* a-Si–La–P–O (15.4 at.% Si, 15.1 at.% La, 4.6 at.% P and 64.9 at.% O): ML-r²SCAN+rVV10 (remark: a learned potential made the glass) mass density 4.3 g/cm³
* BaZn7H6W8O35 [P-4, #81]: ML-r²SCAN, quasi-harmonic to first order average linear CTE at 300 K (r2SCAN) 8 ppm/°C
* a-WAlTe (atomic ratio W:Al:Te = 64:28:8): ML-r²SCAN (remark: a learned potential made the glass) mass density 13.4 g/cm³
* interface between MnPt and amorphous ZrO2, interfacial oxygen 4.5 nm⁻²: ML-r²SCAN (remark: a learned potential made the glass; this method failed a lab check) EWF 5.0 eV
* a-Ta–La–Hf–O (15.2 at.% Ta, 8.7 at.% La, 8.4 at.% Hf and 67.7 at.% O): ML-r²SCAN+rVV10 (remark: a learned potential made the glass) mass density 7.9 g/cm³
* interface between Pt (111) and HfC (110): ML-r²SCAN+rVV10 (remark: this method failed a lab check) ideal work of separation 5.0 J/m2
* tetragonal Nd2O2Te (101) on top of tetragonal Ba2SnO4 (001): ML-r²SCAN+rVV10 with HSE06 band edges (remark: 4f levels left out) valence band discontinuity ΔEv (positive if higher in Nd2O2Te) 2.4 eV
* orthorhombic AlInN2 (010) [wurtzite (10-10)] on top of rhombohedral Sb2Te3 (0001): ML-r²SCAN+rVV10 with HSE06 band edges valence band discontinuity ΔEv (positive if higher in AlInN2) -1.2 eV
* Ca0.5Pb0.5Zr0.25Ti0.75O3/SrZrO3 on BaSnO3(001): an ML model of a dielectric-dependent hybrid + SOC (remark: this method failed a lab check) conduction band discontinuity ΔEc (positive if higher in SrZrO3) 1.8 eV
* YTi3O4 [Pm-3m, #221]: ML-r²SCAN mean linear CTE at 300 K 9 ppm/°C
* (130)-oriented CaPb2C4 surface [Cmcm, #63]: ML-RPBE RPBE adsorption energy of N 0.6 eV
* amorphous As46Li30Nb24: ML-r²SCAN+rVV10 (remark: a learned potential made the glass) per-atom formation energy -0.5 eV atom⁻¹
* Ba3BN3 [P4/mmm], Ba vacancy, in the growth that favours it most: ML-r²SCAN with HSE06 band edges (remark: further charges may be stable) formation energy with the Fermi level at midgap 2.0 eV
* LiZr3N4 [I4/mmm, #139]: ML-HSE06 estimated band gap 0.0 eV
* Ba5Ge3P2Pd5 [Cc, #9]: ML-r²SCAN (remark: without LO-TO splitting) highest phonon wavenumber at q = 0 (without LO–TO splitting) 299 cm-1
* a-SnAsSb (atomic ratio Sn:As:Sb = 12:35:53): ML-r²SCAN with HSE06's shift (remark: a learned potential made the glass; this method failed a lab check) estimated E_Tauc 0.3 eV